Surrogate-model predictions

| compound | method | remark | work of separation [J/m²] |
|---|---|---|---|
| F-43m CuCl(100) on P4/nmm SrTiN2(001) | ML-r2SCAN+rVV10 | - | 1.23 |
| film of FeNi3 (111) on Au (111) | ML-r2SCAN+rVV10 | - | 3.16 |
| TaSi2 (11−21) with a Pd (001) overlayer | ML-r2SCAN+rVV10 | this method has passed no lab check, and failed one on pairs that react | 4.41 |
| film of Na (110) on Ti8C5 (01-15) | ML-r2SCAN+rVV10 | - | 1.13 |
| film of Pt2Ge3 (100) on cubic TaN (100) | ML-r2SCAN+rVV10 | - | 2.17 |
| film of Mo (100) on Ti8C5 (01-12) | ML-r2SCAN+rVV10 | - | 5.58 |
| film of Ag (110) on CaPtO3 (001) | ML-r2SCAN+rVV10 | this method failed a lab check: work of separation | 1.71 |
| film of Mo2N (101) on ZrAl3 (001) | ML-r2SCAN+rVV10 | - | 4.14 |
| film of RuB2 (110) on TaMoN (001) | ML-r2SCAN+rVV10 | - | 2.07 |
| film of V3Sn (100) on CdO (100) | ML-r2SCAN+rVV10 | this method failed a lab check: work of separation | 2.48 |
| film of Zr (0001) on ZnGeO3 (0001) | ML-r2SCAN+rVV10 | this method failed a lab check: work of separation | 2.12 |
| film of TaN (10-10) [P-6m2] on SnF3 (110) | ML-r2SCAN+rVV10 | this method failed a lab check: work of separation | 1.05 |